bismuth lithium nitride (BiLiN2) in Pnma, No. 62 was studied in ML-r2SCAN and r2SCAN+rVV10, where its electronic dielectric constant equals 9.3.

non-crystalline germanium-antimony-selenium (26 at.% Ge, 8 at.% Sb and 66 at.% Se) was studied in ML-HSE06 hybrid DFT (remark: a learned potential made the glass), where its estimated energy gap excluding band tails equals 2.25 eV.

Within ML-r2SCAN meta-GGA, Sc and Au on each other's sites in Y-Sc-Pt-Au compound Y2ScPt2Au4 in P4mm, No. 99 (charge: 0) is found to have a site-exchange energy for two neighboring atoms of 1.58 eV.

Within ML-r2SCAN with HSE06 band edges, C substituting for N in Al11NO15 in P1, No. 1 (remark: further charges may be stable) is found to have an E(0/-1) - E_VBM of 3.25 eV.

Within ML-r2SCAN meta-GGA, the Zn-Ag-Pd-Rh compound ZnAgPdRh in C2/m, No. 12 is found to have an E_form of -0.17 eV per atom.

AlGaN2(10-10) covered by calcium digermanide was studied in ML-r2SCAN with HSE06 band edges (remark: this method failed a lab check), where its electron injection barrier equals 1.86 eV.

Within ML-r2SCAN+rVV10, without spin-orbit coupling, over all directions, Ba4S5Se2Ti in I4/mcm, No. 140 is found to have an electron effective mass m* of 1.47 m_0.

the Fe-Hg compound FeHg in C2/m, No. 12 was studied in ML-r2SCAN meta-GGA, where its modulus of rigidity equals 22.6 GPa.

Within ML-r2SCAN meta-GGA, CrCu6Si4Pt27 in P-42m is found to have a plasma frequency ω_p of 3.45 eV.

Sn3Tc on amorphous ZrO2 was studied in ML-r2SCAN meta-GGA (remark: a learned potential made the glass; this method failed a lab check), where its effective work function of the metal on the dielectric equals 4.23 eV.

Within ML-r2SCAN+rVV10, non-crystalline gallium-tellurium (3 at.% Ga and 97 at.% Te) (remark: a learned potential made the glass) is found to have a density of 5.73 g/cm³.

palladium gallium sulfide (PdGa2S4) in P2/c, No. 13 was studied in ML-r2SCAN+rVV10, where its E_form equals -0.65 eV per atom.

Within ML-r2SCAN+rVV10, the (010) face of P6S3Se4Te2 in Pc, No. 7 is found to have an ionisation energy of 5.61 eV.

C22F36N6O2PdS4 in P-1, No. 2 was studied in ML-HSE06 hybrid DFT, where its estimated band gap equals 3.23 eV.

Within ML-r2SCAN+rVV10, the (110) face of Cd3GeS4 in P-43m, No. 215 (from the bulk band edges) is found to have an ionisation energy of 5.48 eV.

non-crystalline Ge26.1Y8.7O65.2 was studied in ML-r2SCAN meta-GGA (remark: a learned potential made the glass), where its estimated electronic band gap taking tail states into account equals 3.71 eV.

Within ML-r2SCAN meta-GGA, Rb2Tl3Ni in C2/c is found to have a plasma frequency ω_p of 2.15 eV.

Within ML-r2SCAN with HSE06 band edges, germanium(110) covered by yttrium antimonide (remark: this method failed a lab check) is found to have an electron injection barrier of 0.56 eV.

the β-Ga2O3/β-Al1.25Ga0.75O3 heterojunction, strained to β-Al0.75Ga1.25O3 (001) was studied in an ML model of a dielectric-dependent hybrid + SOC (remark: this method failed a lab check), where its valence band offset of β-Ga2O3 with respect to β-Al1.25Ga0.75O3 equals 0.20 eV.

O4SbSr2 in I4/mmm, No. 139 was studied in ML-r2SCAN+rVV10, where its estimated band gap equals 0.00 eV.

Within ML-r2SCAN+rVV10, 1L-ZrSe3 on a copper(100) electrode is found to have an unrelaxed work of separation W_sep of 1.57 J/m2.

Within ML-r2SCAN+rVV10, non-crystalline C:H (31 at.% C and 69 at.% H, ρ = 2.033 g/cm³) (remark: a learned potential made the glass) is found to have a per-atom formation energy of -0.17 eV per atom.

Within ML-r2SCAN meta-GGA, the (010) face of strontium zinc phosphide (Sr2ZnP2) in Ibam, No. 72 is found to have an ionisation energy of 3.01 eV.

Within ML-r2SCAN meta-GGA, the Ti-V-Mo compound TiV4Mo5 in P4/mmm, No. 123 is found to have an E_form of -0.10 eV per atom.